Estimates, from a fitted model

# ML-estimated bandgap [eV]; ML-estimated high-frequency dielectric constant
Na₃MoCl₀.₄Br₀.₆O₄ = 4.47 2.7
Rb₃Cs(MoO₄)₂ (P-3m1) = 4.76 2.7
V₀.₈₅P₀.₁₅S₃ = 1.27 6.4
K₅SnP₃ = 1.21 5.8
K₁.₈₅Rb₀.₁₅MnTe₂ (Ibam) = 2.47 4.5
Cs2AgDy0.4Sb0.6Br6 = 2.36 4.3
Cu2GeTeSe2 (Imm2) = 0.75 12
Li2EuPbS4 = 1.68 6.8
Ga₂RhN₃ = 1.73 9
RbPEuS4 = 2.29 4.2
CdSe0.4Te0.6 = 1.38 6.8
InP₀.₈Sb₀.₂ = 0.91 11
BaTlVS₄ = 1.72 6.0
K₄Cu₃Bi₉S₁₇ = 0.73 10
Al0.4Ga0.6As = 1.94 10
Rb₆PO₅Br = 4.16 2.4
Rb₃Ta₂AsSe₁₁ = 1.53 5.9
Cs₀.₄₄K₀.₅₆SnI₃ = 1.51 5.9
CsTaPd₀.₀₃S₆W₀.₉₇ = 1.49 6.1
Ho3Ga0.8In0.2S6 = 2.77 5.9
Ce₀.₀₆La₁.₉₄O₃ = 5.34 4.1
Na₂V₂CoO₇ = 1.88 3.5
(NCl4)2SiF6 = 3.84 2.6
SCuPbF = 1.84 7.8
Cs5Bi(AsSe3)4 = 1.42 5.8
CsLi₅Te₃ = 3.02 4.5
TiH₄N₄O₁₀ = 3.54 2.9
SbTlAg₂Se₃ = 1.18 11
CaNiS1.6Cl0.4O8 (C2/m) = 4.53 2.7
Ti₂Ni₃BrCl₆ = 1.45 5.2
Mo₅.₁Se₀.₉Br₂O₁₁ = 1.48 5.0
Ge₀.₈₇Sn₀.₁₃S = 1.50 11